Formula & Method & E$_v$(HfO$_2$) - E$_v$(KBr) [eV] \\
\hline
Pbca HfO2(001) on Fm-3m KBr(100) & ML-r2SCAN+rVV10 with HSE06 band edges & -0.91 \\